Predictions of a model fitted to DFT for possibly hypothetical materials (not calculations)

* film of Ni (111) on Ta-terminated TaB2 (0001): ML-r2SCAN+rVV10 (remark: this method failed a lab check) work of interfacial separation per unit area 5.60 J/m^2
* film of Pb (001) on Mo2N (001): ML-r2SCAN+rVV10 (remark: this method failed a lab check) work of interfacial separation per unit area 1.67 J/m^2
* film of Cu (001) on Mo2C (110): ML-r2SCAN+rVV10 (remark: this method failed a lab check) work of interfacial separation per unit area 3.47 J/m^2
* film of CoAl (110) on Pt2Si (100): ML-r2SCAN+rVV10 (remark: this method failed a lab check) work of interfacial separation per unit area 3.54 J/m^2
* film of Ru (0001) on anatase-type TiO2 (101): ML-r2SCAN+rVV10 (remark: this method failed a lab check) work of interfacial separation per unit area 1.32 J/m^2
* film of Cd (0001) on Zr-terminated SrZrO3 (101): ML-r2SCAN+rVV10 (remark: this method failed a lab check) work of interfacial separation per unit area 0.69 J/m^2
* film of Fe (110) on LiAlO2 (100): ML-r2SCAN+rVV10 (remark: this method failed a lab check) work of interfacial separation per unit area 0.80 J/m^2
* film of Ag (111) on Y2Si2O7 (110): ML-r2SCAN+rVV10 (remark: this method failed a lab check) work of interfacial separation per unit area 0.69 J/m^2
* film of Fe (110) on polar orthorhombic hafnia-type ZrO2 (110): ML-r2SCAN+rVV10 (remark: this method failed a lab check) work of interfacial separation per unit area 1.94 J/m^2
* film of Ag (111) on GaPO4 (01−12): ML-r2SCAN+rVV10 (remark: this method failed a lab check) work of interfacial separation per unit area 0.68 J/m^2
* film of Ru (0001) on anatase-type TiO2 (001): ML-r2SCAN+rVV10 (remark: this method failed a lab check) work of interfacial separation per unit area 1.66 J/m^2
* film of Cu3Au (111) on β-silicon nitride-type Si3N4 (10−10): ML-r2SCAN+rVV10 (remark: this method failed a lab check) work of interfacial separation per unit area 1.81 J/m^2
* Al(111) on B-ended Mo2B(001) (CuAl2 structure): ML-r2SCAN+rVV10 (remark: this method failed a lab check) work of interfacial separation per unit area 3.16 J/m^2
* film of Tl (0001) on Pd2Si (11−21): ML-r2SCAN+rVV10 (remark: this method failed a lab check) work of interfacial separation per unit area 1.58 J/m^2
* CuPd(110) on Sr-ended SrHfO3(010) (orthorhombic perovskite structure): ML-r2SCAN+rVV10 (remark: this method failed a lab check) work of interfacial separation per unit area 1.11 J/m^2
* film of CoAl (110) on N-terminated ε-TaN-type TaN (11−21): ML-r2SCAN+rVV10 (remark: this method failed a lab check) work of interfacial separation per unit area 2.94 J/m^2
* film of Pd (001) on Sc-terminated ScB2 (11−21): ML-r2SCAN+rVV10 (remark: this method failed a lab check) work of interfacial separation per unit area 3.81 J/m^2
* film of Ga (010) on Ta2Si (112): ML-r2SCAN+rVV10 (remark: this method failed a lab check) work of interfacial separation per unit area 2.94 J/m^2
* K(110) on Ti-ended CaTiO3(010) (orthorhombic perovskite structure): ML-r2SCAN+rVV10 (remark: this method failed a lab check) work of interfacial separation per unit area 0.95 J/m^2
* film of Sb (0001) on PdCoO2 (01−12): ML-r2SCAN+rVV10 (remark: this method failed a lab check) work of interfacial separation per unit area 0.84 J/m^2
* film of Mo (110) on Ni2Si (210): ML-r2SCAN+rVV10 (remark: this method failed a lab check) work of interfacial separation per unit area 4.59 J/m^2
* film of Cr (110) on IrSi (011): ML-r2SCAN+rVV10 (remark: this method failed a lab check) work of interfacial separation per unit area 4.07 J/m^2
* film of In (101) on ZrSi2 (001): ML-r2SCAN+rVV10 (remark: this method failed a lab check) work of interfacial separation per unit area 1.48 J/m^2
* Cu3Au(111) on MoSi2(101) (molybdenum disilicide structure): ML-r2SCAN+rVV10 (remark: this method failed a lab check) work of interfacial separation per unit area 3.10 J/m^2
* Cu(001) on CaTiO3(100) (orthorhombic perovskite structure): ML-r2SCAN+rVV10 (remark: this method failed a lab check) work of interfacial separation per unit area 1.05 J/m^2
* film of Bi (0001) on SrVO3 (110): ML-r2SCAN+rVV10 (remark: this method failed a lab check) work of interfacial separation per unit area 0.39 J/m^2
* film of Al (111) on BaO (110): ML-r2SCAN+rVV10 (remark: this method failed a lab check) work of interfacial separation per unit area 1.38 J/m^2
* film of Ta (110) on GaPO4 (01−12): ML-r2SCAN+rVV10 (remark: this method failed a lab check) work of interfacial separation per unit area 2.32 J/m^2
* film of Cu (001) on Na2O (111): ML-r2SCAN+rVV10 (remark: this method failed a lab check) work of interfacial separation per unit area 0.54 J/m^2
* Bi(0001) on Ni2Si(100) (Co2Si structure): ML-r2SCAN+rVV10 (remark: this method failed a lab check) work of interfacial separation per unit area 1.37 J/m^2
* Ce(001) on TaN-ended Ta2N(10−11) (ε-Fe2N structure): ML-r2SCAN+rVV10 (remark: this method failed a lab check) work of interfacial separation per unit area 2.97 J/m^2
* film of AgMg (110) on Sc2O3 (110): ML-r2SCAN+rVV10 (remark: this method failed a lab check) work of interfacial separation per unit area 1.03 J/m^2